ML estimates for materials that may not exist:

| crystal | functional | remark | Schottky barrier height for electrons [eV] |
|---|---|---|---|
| Nb6C5 on Ge(001) | ML-r2SCAN with HSE06 band edges | this method failed a lab check | 0.5 |
| YAs/ZnO(10-10) Schottky junction | ML-r2SCAN with HSE06 band edges | this method failed a lab check | -0.1 |
| Y2C on 6H-SiC(000-1) | ML-r2SCAN with HSE06 band edges | this method failed a lab check | 2.2 |
| Pd2Ga/AlGaN2(10-10) Schottky junction | ML-r2SCAN with HSE06 band edges | this method failed a lab check | 2.2 |
| La3Sn7 on Si(001), with segregated Er | ML-r2SCAN with HSE06 band edges | this method failed a lab check; 4f levels left out | 0.2 |
| NiAs/4H-SiC(000-1) Schottky junction | ML-r2SCAN with HSE06 band edges | this method failed a lab check | 1.4 |
| Co/4H-SiC(000-1) Schottky junction | ML-r2SCAN with HSE06 band edges | this method failed a lab check | 1.4 |
| VIr3/ZnS(110) Schottky junction | ML-r2SCAN with HSE06 band edges | this method failed a lab check | 1.3 |
| YH2/ZnO(000-1) Schottky junction | ML-r2SCAN with HSE06 band edges | this method failed a lab check | 0.1 |
| Pd2Ga/AlN(000-1) Schottky junction | ML-r2SCAN with HSE06 band edges | this method failed a lab check | 3.7 |
| Pd3Sn/AlN(10-10) Schottky junction | ML-r2SCAN with HSE06 band edges | this method failed a lab check | 3.2 |
| WP2/Si(111) Schottky junction, with segregated Ca | ML-r2SCAN with HSE06 band edges | this method failed a lab check | 0.3 |
| Ti2Pd3/Si(110) Schottky junction | ML-r2SCAN with HSE06 band edges | this method failed a lab check | 0.5 |
| Na/O-terminated diamond(111) Schottky junction | ML-r2SCAN with HSE06 band edges | this method failed a lab check | 4.3 |
| ScSe/ZnO(10-10) Schottky junction | ML-r2SCAN with HSE06 band edges | this method failed a lab check | -0.1 |
| MgAu on Ge(001) | ML-r2SCAN with HSE06 band edges | this method failed a lab check | 0.6 |
| MnB/Si(110) Schottky junction, with segregated B | ML-r2SCAN with HSE06 band edges | this method failed a lab check | 0.6 |
| FeGe on N-terminated diamond(111) | ML-r2SCAN with HSE06 band edges | this method failed a lab check | 1.0 |
| PtTe/AlGaN2(000-1) Schottky junction | ML-r2SCAN with HSE06 band edges | this method failed a lab check | 2.8 |
| YRh5/AlN(10-10) Schottky junction | ML-r2SCAN with HSE06 band edges | this method failed a lab check | 2.9 |
| AuCu3/InGaP2(001) Schottky junction | ML-r2SCAN with HSE06 band edges | this method failed a lab check | 0.9 |
| ScAu/AlN(10-10) Schottky junction | ML-r2SCAN with HSE06 band edges | this method failed a lab check | 2.5 |
| HfPd3/Ga2AsSb(001) Schottky junction | ML-r2SCAN with HSE06 band edges | this method failed a lab check | 0.2 |
| Ni3Ge/α-Ga2O3(11-20) Schottky junction | ML-r2SCAN with HSE06 band edges | this method failed a lab check | 0.9 |